Learned estimates of DFT results for known or invented materials:

Ga₈Mn₃TiHf₈ [Pc, monoclinic] was studied in ML-r²SCAN, where its bulk modulus B0 equals 118 GPa.
Within ML-r²SCAN, melt-quenched amorphous SiTiON (33.5 at.% Si, 1 at.% Ti, 58.3 at.% O and 7.2 at.% N) (remark: a learned potential made the glass) is found to have a formation energy E_f of -2.67 eV/atom.